Output of a DFT surrogate for possibly hypothetical materials:

Calculations on CsO(011) grown on ZnSe(111)A, lattice match 2 with ML-r²SCAN+rVV10 (remark: this method failed a lab check) yield a W<sub>sep</sub> of 0.26 J m-2. With ML-r²SCAN+rVV10, we obtain for In(110) grown on Zr<sub>3</sub>GeO<sub>8</sub>(001) (remark: this method failed a lab check) a W<sub>sep</sub> of 0.54 J m-2. Calculations on Xe(110) grown on BiGaO<sub>3</sub>(010), lattice match 3 with ML-r²SCAN+rVV10 (remark: this method failed a lab check) yield a W<sub>sep</sub> of 0.13 J m-2. Calculations on P63/mmc Cd(10-11) on Pm-3m CsBr(110) with ML-r²SCAN+rVV10 (remark: this method failed a lab check) yield a W<sub>sep</sub> of 0.34 J m-2. Calculations on Pnna GeAsSe(001) on P-3m1 Pr2O3(0001) with ML-r²SCAN+rVV10 (remark: this method failed a lab check) yield a W<sub>sep</sub> of 0.37 J m-2. Calculations on Ca<sub>2</sub>Al<sub>2</sub>O<sub>5</sub>(010) grown on InP(111)A, lattice match 2 with ML-r²SCAN+rVV10 (remark: this method failed a lab check) yield a W<sub>sep</sub> of 1.29 J m-2. With ML-r²SCAN+rVV10, we obtain for Cu<sub>3</sub>Al(001) grown on InGaSb<sub>2</sub>(100) [zincblende (110)] (remark: this method failed a lab check) a W<sub>sep</sub> of 1.33 J m-2. With ML-r²SCAN+rVV10, we obtain for Sr<sub>3</sub>SnO(110) grown on hexagonal CuAlO<sub>2</sub>(10-10) (remark: this method failed a lab check) a W<sub>sep</sub> of 0.75 J m-2. Calculations on R-3m Sr3V2O8(0001) on P21/c ZrO2(110) with ML-r²SCAN+rVV10 (remark: this method failed a lab check) yield a W<sub>sep</sub> of 1.48 J m-2. Calculations on CaZn<sub>2</sub>As<sub>2</sub>(0001) grown on ScAlN<sub>2</sub>(010) [wurtzite (10-10)], lattice match 3 with ML-r²SCAN+rVV10 (remark: this method failed a lab check) yield a W<sub>sep</sub> of 1.57 J m-2. With ML-r²SCAN+rVV10, we obtain for NbSe<sub>2</sub>(0001) grown on VNi<sub>3</sub>(112), lattice match 4 (remark: this method failed a lab check) a W<sub>sep</sub> of 2.03 J m-2. Calculations on CaMoO<sub>4</sub>(101) grown on YAg(110) with ML-r²SCAN+rVV10 (remark: this method failed a lab check) yield a W<sub>sep</sub> of 1.80 J m-2. Calculations on P4/nmm SrHBr(001) on R-3m PtCoO2(0001), fit 3 with ML-r²SCAN+rVV10 (remark: this method failed a lab check) yield a W<sub>sep</sub> of 1.62 J m-2. Calculations on P63/mmc Pt2B(0001) on I4/m Ga2Te5(101) with ML-r²SCAN+rVV10 (remark: this method failed a lab check) yield a W<sub>sep</sub> of 1.96 J m-2. With ML-r²SCAN+rVV10, we obtain for Ar(100) grown on BaSb<sub>2</sub>O<sub>6</sub>(11-20) (remark: this method failed a lab check) a W<sub>sep</sub> of 0.14 J m-2. Calculations on trigonal SiO<sub>2</sub>(10-10) grown on MgO<sub>2</sub>H<sub>2</sub>(0001) with ML-r²SCAN+rVV10 (remark: this method failed a lab check) yield a W<sub>sep</sub> of 1.58 J m-2. Calculations on δ-NbN(100) grown on TiSi<sub>2</sub>(001) (Cmcm) with ML-r²SCAN+rVV10 (remark: this method failed a lab check) yield a W<sub>sep</sub> of 1.96 J m-2. With ML-r²SCAN+rVV10, we obtain for NiSb<sub>2</sub>(101) grown on ferroelectric orthorhombic HfO<sub>2</sub>(100) (remark: this method failed a lab check) a W<sub>sep</sub> of 0.50 J m-2. With ML-r²SCAN+rVV10, we obtain for GeAsSe(001) grown on MgSe<sub>2</sub>(100) (remark: this method failed a lab check) a W<sub>sep</sub> of 0.28 J m-2. With ML-r²SCAN+rVV10, we obtain for MgO<sub>2</sub>H<sub>2</sub>(0001) grown on YSF(10-10), lattice match 2 (remark: this method failed a lab check) a W<sub>sep</sub> of 0.25 J m-2. Calculations on Sb<sub>2</sub>Te(0001) grown on GdInO<sub>3</sub>(10-10) with ML-r²SCAN+rVV10 (remark: this method failed a lab check) yield a W<sub>sep</sub> of 0.52 J m-2. Calculations on ZrTe<sub>3</sub>(001) grown on NdPt<sub>2</sub>(100) with ML-r²SCAN+rVV10 (remark: this method failed a lab check) yield a W<sub>sep</sub> of 1.69 J m-2. Calculations on I4/mmm In(110) on P-3m1 BaMg2P2(10-11) with ML-r²SCAN+rVV10 (remark: this method failed a lab check) yield a W<sub>sep</sub> of 0.70 J m-2. Calculations on Fm-3m Au(100) on Cmcm InPO4(010) with ML-r²SCAN+rVV10 (remark: this method failed a lab check) yield a W<sub>sep</sub> of 0.81 J m-2.